Surrogate-model predictions for real and hypothetical materials (not first-principles results)

GeZn$_{5}$(11$\bar{2}$1) surface (P$\bar{6}$2m, no. 189) by an ML model of the study of adsorption in HSE06+D4 (starting from r²SCAN's structures) → adsorption energy E$_{ads}$ of CO calculated using HSE06 with the D4 dispersion correction -0.4 eV
CaMnC (P4/nmm), (001) surface by ML-BEEF-vdW, on RPBE's structures → ΔE_CO* (BEEF-vdW) -1.5 eV
GdPd6Au (Fm-3m), (111) surface by ML-r2SCAN → hydrogen adsorption energy calculated with the r²SCAN functional -0.8 eV
Ba$_{6}$Si$_{2}$H(0001) surface (P$\bar{6}$2m, no. 189) by ML-RPBE → hydrogen adsorption energy calculated with the RPBE functional -0.6 eV
Co-Ir-Au compound Co$_{5}$Ir$_{10}$Au$_{3}$ (P$\bar{3}$m1, no. 164), (0001) surface plane by ML-r2SCAN → oxygen adsorption energy calculated with the r²SCAN functional 2.8 eV
Er$_{10}$Zn$_{6}$Si$_{9}$Rh$_{5}$(010) surface (Cmc2$_{1}$, no. 36) by ML-RPBE → OOH adsorption energy (RPBE) 1.9 eV
Co2IrGe (Fm-3m), (111) surface by ML-RPBE → hydrogen adsorption energy calculated with the RPBE functional -0.4 eV
Ga2Ge (P-62m), (11-21) surface by ML-BEEF-vdW, on RPBE's structures → BEEF-vdW oxygen adsorption energy E$_{ads}$ -0.3 eV
ZrNiGe (Pnma), (210) surface by ML-RPBE → hydrogen adsorption energy calculated with the RPBE functional -0.7 eV
Y6Pt5Au (Cmmm), (131) surface by ML-r2SCAN → ΔE_OH* (r2SCAN) -2.0 eV
Re$_{2}$GaGe$_{2}$Si(112) surface (P4mm, no. 99) by an ML model of the study of adsorption in HSE06+D4 (starting from r²SCAN's structures) → energy of adsorption of hydrogen from D4-corrected HSE06 -0.9 eV
Sc$_{2}$Co$_{21}$B$_{6}$ (scandium cobalt boride) (Fm$\bar{3}$m, no. 225), (111) surface plane by ML-RPBE → hydrogen adsorption energy calculated with the RPBE functional -0.6 eV
Hf$_{5}$Sc$_{16}$N$_{14}$ (hafnium scandium nitride) (I4/mmm, no. 139), (001) surface plane by ML-RPBE → H$_{2}$O adsorption energy (RPBE) -0.8 eV
Y$_{5}$AgS$_{8}$ (yttrium silver sulfide) (I$\bar{4}$, no. 82), (102) surface plane by ML-RPBE → carbon adsorption energy calculated with the RPBE functional 4.2 eV
Ni-Pt compound Ni$_{4}$Pt$_{5}$ (I4/mmm, no. 139), (301) surface plane by an ML model of the study of adsorption in HSE06+D4 (starting from r²SCAN's structures) → energy of adsorption of hydrogen from D4-corrected HSE06 -0.7 eV
Ac$_{3}$Ni$_{2}$AlO$_{9}$ (actinium nickel aluminum oxide) (P$\bar{3}$m1, no. 164), (01$\bar{1}$3) surface plane by ML-RPBE → chlorine adsorption energy calculated with the RPBE functional -0.4 eV
Mn-Rh-In compound MnRhIn$_{2}$ (P4/mmm, no. 123), (102) surface plane by ML-BEEF-vdW, on RPBE's structures → BEEF-vdW hydrogen adsorption energy E$_{ads}$ -0.2 eV
Sc$_{5}$Ge$_{3}$Si(10$\bar{1}$0) surface (P6$_{3}$/mcm, no. 193) by ML-RPBE → hydrogen adsorption energy calculated with the RPBE functional -0.7 eV
YBiSb$_{2}$O$_{8}$(010) surface (Pbcn, no. 60) by an ML model of the study of adsorption in HSE06+D4 (starting from r²SCAN+rVV10's structures) → energy of adsorption of oxygen from D4-corrected HSE06 3.6 eV
HfFe2SiC (Cmcm), (112) surface by ML-RPBE → hydrogen adsorption energy calculated with the RPBE functional -0.7 eV
Ca3Zn3As4P2 (P4/nmm), (001) surface by ML-BEEF-vdW, on RPBE's structures → BEEF-vdW chlorine adsorption energy E$_{ads}$ -1.2 eV
Mn$_{2}$Rh$_{2}$O$_{7}$ (manganese rhodium oxide) (Fd$\bar{3}$m, no. 227), (100) surface plane by ML-RPBE → HCOO adsorption energy (RPBE) -1.0 eV
Sr$_{2}$HfN$_{2}$ (strontium hafnium nitride) (R$\bar{3}$m, no. 166), (10$\bar{1}$7) surface plane by ML-RPBE → hydrogen adsorption energy calculated with the RPBE functional -0.8 eV
Ni2AgPu (R3m), (0001) surface by an ML model of the study of adsorption in HSE06 (starting from r²SCAN's structures) → HSE06 ΔE$_{ads}$(H) -0.3 eV